## amorphous B58Mg25Al17 oxynitride with 19% N
ML-DFT-r2SCAN results
remark: a learned potential made the glass
static dielectric constant: 6.4

## amorphous Ta2O5–GeO2–Ga2O3–ZrO2 (23.9 mol% Ta2O5, 39.4 mol% GeO2, 16.9 mol% Ga2O3, 19.7 mol% ZrO2)
ML-DFT-r2SCAN results
remark: a learned potential made the glass
static dielectric constant: 13